K3(SeO3)I(0001) surface in P3, #143 by ML-r²SCAN -> surface energy 0.18 J/m²